Estimates, from a fitted model

The material of interest, V4NaO3, has an ML-estimated Debye temperature of 578 K.